Rough figures, taken from calculations and perturbed at random.

As for In on a lattice site complexed with Zn on a lattice site (In_Si–Zn_Si) in diamond cubic Si, the binding energy (positive = bound) for neutral defects with approximate HSE06 comes out at 1.46 eV.
The approximate r2SCAN prediction for the binding energy (positive = bound) for (Hf_Zr-O_i)^{••} from Hf_Zr^{×} + O_i^{••} of a Hf atom occupying a Zr lattice site complexed with interstitial O (Hf_Zr–O_i) in m-ZrO2 is about -0.22 eV.
The approximate r2SCAN segregation energy at the most favorable site for Ag with F in solid solution (850 K) is -1.18 eV.
With approximate r2SCAN, the segregation energy at the most favorable site for Rh with Au in solid solution (600 K) is -0.87 eV.
With exchange and correlation described by approximate HSE06, the binding energy (positive = bound) for (C_Ga-Sc_Ga)^{×} from C_Ga^{•} + Sc_Ga^{×} + e⁻ for a C atom occupying a Ga lattice site complexed with a Sc atom occupying a Ga lattice site (C_Ga–Sc_Ga) in hexagonal GaN is about 0.46 eV.
The approximate r2SCAN result for the highest solute-jump saddle-point energy Esp of Al migration by the vacancy mechanism in SiC (F-43m, 3C, on Si's site, paired with a vacancy of Si, charge -1) (remark: The program warned of excitonic_instability at the lowest form or on the highest hop, so an electronic state may not be the lowest; At the highest saddle the closed shell isn't the lowest electronic state; If the spin changes on the way, to 2 unpaired electrons, the barrier in r2SCAN could be as low as 4.79 eV; If the spin changes on the way, to 2 unpaired electrons, the barrier in HSE06 could be as low as 5.42 eV) is 4.23 eV.
The approximate r2SCAN value of the metastable triple acceptor level (2-/3-) above Ev for a sulfur divacancy (V_S–V_S) in 2H-MoS2 (#194) (remark: v_S–v_S(-3) has its parts in two layers; v_S–v_S(-2) may not be converged) is 0.5 eV.
Note that the approximate r2SCAN donor level (1+/0) above Ev for a Mn atom occupying a Ga lattice site complexed with interstitial N (Mn_Ga–N_i) in wurtzite GaN is about 0.93 eV.
The value we adopt for the approximate HSE06 double donor level (2+/1+) below Ec of a N atom occupying an O lattice site (N_O) in HfSiO4 (#141) is 6.33 eV.
In approximate HSE06, the metastable acceptor level (0/1-) below Ec associated with In on Ga's site next to interstitial H in zinc-blende GaAs (F-43m) is about 0.45 eV.
For the binding energy (positive = bound) for (La_Hf-Si_Hf)^{×} from La_Hf′ + Si_Hf^{•} for a La atom occupying a Hf lattice site complexed with a Si atom occupying a Hf lattice site (La_Hf–Si_Hf) in HfO2 (#29), the approximate PBE0 value is about 1.0 eV.
Approximate r2SCAN | B incorporated on Ga or In sites at the In0.25Ga0.75N/GaN(0001) heterojunction interface (2.85×10¹⁴ cm⁻²) | energy change on moving the impurity from the main interface site to the Ga site in the bulk of In0.25Ga0.75N | about 0.1 eV
If approximate r2SCAN is used for migration of the Ca interstitial in monoclinic HfO2 (2+ charge state), the resulting upper bound to the energy barrier for migration in three dimensions is 2.8 eV.
When Ti3Pt on amorphous ZrO2 (remark: a learned potential made the glass) is treated with approximate r2SCAN, the rigid work of separation is about 4.07 J/m^2.
We consider the boron impurity occupying silicon site 2 in plane 2, surrounded by 4 Si, at an amorphous Hf0.50Si0.50 contact on silicon (sample 1), for which the approximate r2SCAN (VASP, relaxed, spin orbit: False) ΔE_seg (bulk reference) is about -0.63 eV.
What does approximate r2SCAN give for the 3D migration barrier of vacancy-assisted diffusion of substitutional Pt on Rh sites in fcc Rh? 2.22 eV.
